These calculated values have been blurred a little, so none is exact

We ran approximate r2SCAN on Sn-vacancy-assisted migration of Sn-site Al in tin dioxide (SnO2) [P42/mnm, tetragonal] (rutile, -5 charge state) (remark: The guest and the vacancy have formal charges of one sign, so they may repel, and be kept together only by the definition) and found that its migration barrier (in all three dimensions) is 2.31 eV. We ran approximate r2SCAN on Na_{i} migration in yttrium oxyfluoride (YOF) [R-3m, rhombohedral] (rhombohedral, +1 charge state) and found that its migration barrier (within the (0 0 1) plane) is 3.7 eV. When Ni_{i} migration in tungsten diselenide (WSe2) [P63/mmc, hexagonal] (bulk 2H, neutral) is calculated with approximate r2SCAN, the migration barrier (within the (0 0 1) plane) is 1.15 eV. We ran approximate HSE06 on Na_{i} migration in gallium phosphide (GaP) [F-43m, cubic] (zinc-blende, +1 charge state) and found that its migration barrier (in all three dimensions) is 1.29 eV.